CuAlSe2(103)/BaSiN2(010) stack; ML-r2SCAN+rVV10 with HSE06 band edges; valence band discontinuity ΔEv (positive if higher in the film): -1.20 eV
Ti2N on Si(110), with segregated Sc; ML-r2SCAN; interfacial energy: 0.51 J/m²
monoclinic K2CaSiTeS3 in Cm, #8; ML-r2SCAN; CBM effective mass: 0.57 mₑ
rhombohedral V6Fe7 in R-3m, #166, (0001) face; ML-r2SCAN; WF: 4.20 eV
tetragonal KNaBNbO5 in P4/nmm, #129, (001) face, from the bulk band edges; ML-HSE06; IP: 5.08 eV
triclinic Mn(TeO4)F in P-1, #2; ML-r2SCAN+U; CBM effective mass: 1.60 mₑ
interface of β-Ga1.5Al0.5O3 with β-Al0.75In0.5Ga0.75O3 on β-AlGaO3(−201); an ML model of a dielectric-dependent hybrid with spin–orbit coupling (remark: this method failed a lab check); conduction band discontinuity ΔEc (positive if higher in the second layer): -0.27 eV
monoclinic LaMnInS3 in P21/m, #11; ML-r2SCAN+rVV10 and HSE06; static relative permittivity: 19.2